Y3Ni2P3 (space group Cmcm) by ML-r2SCAN → mean interband ε2 from 800 to 2500 nm 18
AgPd2Pt3 (space group P-3m1) by ML-r2SCAN → mean interband ε2 from 800 to 2500 nm 54
CoGeTi (space group P-62m) by ML-r2SCAN → mean interband ε2 from 800 to 2500 nm 25
Ga3GeSi4Sr2 (space group Pmm2) by ML-r2SCAN → mean interband ε2 from 800 to 2500 nm 23
P2Pd7Te (space group I4/mmm) by ML-r2SCAN → mean interband ε2 from 800 to 2500 nm 33
Ag2InSr (space group P63/mmc) by ML-r2SCAN → mean interband ε2 from 800 to 2500 nm 19
Ba8SSb3Te4 (space group R-3m) by ML-r2SCAN+rVV10 → mean interband ε2 from 800 to 2500 nm 1
AlC3Th2Zr2 (space group Cmmm) by ML-r2SCAN → mean interband ε2 from 800 to 2500 nm 24
BiPtSe (space group P213) by ML-r2SCAN → mean interband ε2 from 800 to 2500 nm 27
CoGe2Y (space group Cmcm) by ML-r2SCAN → mean interband ε2 from 800 to 2500 nm 23
CuNiSn (space group P42/mmc) by ML-r2SCAN → mean interband ε2 from 800 to 2500 nm 17
Ag2As2Ba (space group I4/mmm) by ML-r2SCAN → mean interband ε2 from 800 to 2500 nm 14